| crystal | functional | remark | predicted Tauc gap [eV] |
|---|---|---|---|
| glassy Se-Ge-Sb-Te (33 at.% Ge, 16 at.% Sb and 16 at.% Te, balance Se) | ML-r2SCAN with HSE06's shift | a learned potential made the glass; this method failed a lab check | 0.7 |
| glassy W24La6.4O45.2N24.3 | ML-r2SCAN with HSE06's shift | a learned potential made the glass; this method failed a lab check | 3.3 |
| glassy Te-Se-Sb (30 at.% Se and 19 at.% Sb, balance Te) | ML-r2SCAN with HSE06's shift | a learned potential made the glass; this method failed a lab check | 0.7 |
| amorphous Ge25As32Se43 | ML-r2SCAN with HSE06's shift | a learned potential made the glass; this method failed a lab check | 1.2 |
| amorphous Zr63La23Si14 oxide | ML-r2SCAN with HSE06's shift | a learned potential made the glass; this method failed a lab check | 5.3 |
| glassy Nb-Ta-Si-La-O (cation ratio Nb:Ta:Si:La = 78:12:6:4) | ML-r2SCAN with HSE06's shift | a learned potential made the glass; this method failed a lab check | 4.2 |
| amorphous Si97Zr3 oxynitride with 75% N | ML-r2SCAN with HSE06's shift | a learned potential made the glass; this method failed a lab check | 4.0 |
| silicon strontium oxynitride glass (Sr/(Si+Sr) = 0.25, N/(N+O) = 0.5) | ML-r2SCAN with HSE06's shift | a learned potential made the glass; this method failed a lab check | 4.9 |
| glassy Si-Te-Ge (29 at.% Te and 23 at.% Ge, balance Si) | ML-r2SCAN with HSE06's shift | a learned potential made the glass; this method failed a lab check | 0.8 |
| glassy indium aluminum zirconium oxide (In0.45Al0.37Zr0.18O1.59) | ML-r2SCAN with HSE06's shift | a learned potential made the glass; this method failed a lab check | 3.6 |
| amorphous Sn36Te37S27 | ML-r2SCAN with HSE06's shift | a learned potential made the glass; this method failed a lab check | 0.5 |
| amorphous Si67Sr30Y3 oxynitride with 35% N | ML-r2SCAN with HSE06's shift | a learned potential made the glass; this method failed a lab check | 5.0 |